Q: What does ML-DFT (r2SCAN) give for the Li_Sb + Sb_Li antisite pair in Li7SbO6 (P-1, triclinic) (charge: 0)?
A: The formation energy of a pair of neighbouring anti-site defects is 2.77 eV.

Q: What does ML-DFT (r2SCAN) give for the Ir_Ba + Ba_Ir antisite pair in Ir3Sc12Ba3O19 (P63mc, hexagonal) (charge: 0)?
A: The formation energy of a pair of neighbouring anti-site defects is 5.74 eV.

Q: What does ML-DFT (r2SCAN) give for the Ir_Sr + Sr_Ir antisite pair in IrSrNaH6 (F-43m, cubic) (charge: 0)?
A: The formation energy of a pair of neighbouring anti-site defects is 7.00 eV.

Task: estimate the ML-DFT (r2SCAN) result for O and S on each other's sites in CuS2O5 (C2/c) (charge: 0).
Answer: formation energy of a pair of neighbouring anti-site defects 3.41 eV

Task: estimate the ML-DFT (r2SCAN) result for the O_Ca + Ca_O antisite pair in CdCaGeCO6 (P1, triclinic) (charge: 0).
Answer: formation energy of a pair of neighbouring anti-site defects 7.10 eV

Q: What does ML-DFT (r2SCAN) give for the La_Sc + Sc_La antisite pair in lanthanum scandate (LaScO3) (Pna21, orthorhombic) (charge: 0)?
A: The formation energy of a pair of neighbouring anti-site defects is 2.48 eV.

Task: estimate the ML-DFT (r2SCAN) result for the V–Ge antisite pair in V5Ge (P1, triclinic) (charge: 0).
Answer: formation energy of a pair of neighbouring anti-site defects 0.43 eV

Q: What does ML-DFT (r2SCAN) give for the B_Rh + Rh_B antisite pair in SrYB4Rh5 (Cmc21, orthorhombic) (charge: 0)?
A: The formation energy of a pair of neighbouring anti-site defects is 2.72 eV.